Estimates, from a fitted model

Columns: ML-estimated band gap [eV]; ML-estimated highest optical phonon frequency [cm⁻¹]
Ba<sub>8.007</sub>Si<sub>0.8</sub>Ge<sub>1.243</sub>Bi<sub>7.949</sub>Se<sub>24</sub> | 0.92 316
ZnSrAs<sub>2</sub>O<sub>7</sub> | 4.52 973
VSbS<sub>2</sub>O<sub>8</sub> | 2.54 1189
Sc<sub>2</sub>CBr<sub>2</sub> | 1.13 591
Sn0.7Ca0.3S | 1.27 265
K<sub>1.25</sub>Bi<sub>7.25</sub>Pb<sub>3.4</sub>Fe<sub>0.1</sub>Se<sub>15</sub> | 0.50 171
SbTe<sub>2</sub>Se | 0.56 190
Al0.58Ga0.42As | 2.12 374
S<sub>2</sub>N<sub>11</sub>H<sub>3</sub> | 4.12 3267
LaH<sub>0.92</sub>Cl<sub>0.8</sub>I<sub>1.2</sub> | 4.37 924
Bi<sub>2</sub>TeCl<sub>3</sub>I | 1.41 239
GaAl0.05Fe0.95O3 [Pna21] | 2.36 735
Pd6PSe4.5S0.5Cl | 1.16 468
KAs<sub>0.97</sub>Se<sub>2</sub>S<sub>0.03</sub> | 1.76 294
V<sub>3</sub>AlO<sub>9</sub> [C2/c] | 2.56 1056
RbV<sub>0.75</sub>Ga<sub>0.25</sub>Cu<sub>2</sub>S<sub>4</sub> | 1.35 469
AlRbTe<sub>2</sub> | 2.61 348
CuIn<sub>0.77</sub>Al<sub>0.23</sub>O<sub>2</sub> | 2.34 731
K<sub>0.98</sub>Na<sub>0.02</sub>ZnF<sub>3</sub> | 7.50 437
BiNdSSeO | 0.57 441
TbLi<sub>3</sub>Te<sub>3</sub> | 1.59 297
Co<sub>2</sub>O<sub>3</sub> [C2/m] | 1.43 683
Cs2Ti0.3Sn0.7I6 | 1.04 204
In<sub>3</sub>LiSe<sub>5</sub> | 2.02 333
IrTlSe<sub>2</sub> | 0.41 217
AgInS<sub>2</sub>O<sub>8</sub> [C2/m] | 4.26 1271
Ta<sub>0.5</sub>Hf<sub>0.67</sub>N<sub>0.33</sub>O<sub>1.5</sub> | 1.60 757
Pb<sub>3</sub>Sn<sub>0.6</sub>In<sub>2.4</sub>Se<sub>8</sub> | 1.01 194
GdMg<sub>2</sub>Te<sub>5</sub>Al | 1.59 326
Ag<sub>2</sub>WI<sub>4</sub>O<sub>14</sub> | 3.26 910
WMgCaBaO6 [Fm-3m] | 3.54 857
BeP<sub>2</sub>O<sub>2.4</sub>Se<sub>3.6</sub> | 3.17 1140